Calculated results with some random noise added

compound, symmetry, case, method, remark, result
θ-Al2O3, C2/m, Hf on Al's site next to Hf on Al's site, approximate DFT-HSE06, the host may rearrange around Hf_Al–Hf_Al(-2), "pair binding energy for n-type limit, E_F = E_c (positive if bound) 0.45 eV"
4H-silicon carbide, -, chlorine on the carbon site complexed with magnesium on the silicon site, approximate DFT-HSE06, -, "pair binding energy for n-type limit, E_F = E_c (positive if bound) 1.68 eV"
zincblende indium phosphide, -, cadmium on the indium site complexed with tin on the indium site, approximate DFT-HSE06, -, pair binding energy for Cd_In[-] + Sn_In[+] -> (Cd_In-Sn_In)[0] (positive if bound) 0.25 eV
m-hafnia, -, lutetium on the hafnium site complexed with nitrogen on the oxygen site, approximate DFT-HSE06, the host may rearrange around Lu_Hf–N_O(+2); the host may rearrange around N_O(+3), pair binding energy for Lu_Hf[-] + N_O[3+] -> (Lu_Hf-N_O)[2+] (positive if bound) 1.38 eV